Output of a DFT surrogate (not first-principles results)

Calculations on a (01-12)-oriented surface of cesium hexafluorobismuthate [R-3] with ML-r²SCAN yield a surface energy of 0.1 J/m².